Machine-learning estimates, not calculations

Pm-3m ScPd3(100) on Fd-3m C(100) by estimated r2SCAN+rVV10 (remark: this method failed a lab check: work of separation) → work of separation 4.4 J/m²
scheelite-type CaZnF₄(101) deposited on trigonal MgO₂H₂(0001) by estimated r2SCAN+rVV10 → work of separation 0.7 J/m²
tetragonal Nb₃Si(110) deposited on CsCl-type TbZn(110) by estimated r2SCAN+rVV10 → work of separation 3 J/m²
antifluorite Ir₂P(100) deposited on cubic Co₂MnSi(211) by estimated r2SCAN+rVV10 → work of separation 4.8 J/m²
bcc Mo(100) deposited on zinc-blende ZnTe(100) by estimated r2SCAN+rVV10 (remark: this method failed a lab check: work of separation) → work of separation 2.3 J/m²
hexagonal Nb₅N₆(0001) deposited on trigonal Ti₃O(0001) by estimated r2SCAN+rVV10 → work of separation 3.3 J/m²
Ir(001)/MnP-structured NiSi(111) interface by estimated r2SCAN+rVV10 (remark: this method has passed no lab check, and failed one on pairs that react) → work of separation 4.9 J/m²
hexagonal Ti(101̄0) deposited on MAX-phase Ti₂GaN(0001) by estimated r2SCAN+rVV10 → work of separation 4.5 J/m²
Pm-3m CuAu3(100) on Pm-3m BaSnO3(100) by estimated r2SCAN+rVV10 (remark: this method failed a lab check: work of separation) → work of separation 1.6 J/m²
rhombohedral Bi₃Se₄(0001) deposited on B2 VTc(110) by estimated r2SCAN+rVV10 → work of separation 2.6 J/m²
cubic AlP(111)B deposited on rhombohedral TlSbTe₂(0001) by estimated r2SCAN+rVV10 → work of separation 0.3 J/m²
I41md TaAs(103) on P-421m AgYTe2(100) by estimated r2SCAN+rVV10 (remark: this method failed a lab check: work of separation) → work of separation 0.6 J/m²